Neural-network predictions for possibly hypothetical materials (not calculations):

Formula  Symmetry  Method  Predicted electronic band gap [eV]
Bi2Te3·4H2O  Cm  ML-G0W0 with spin-orbit coupling  1.5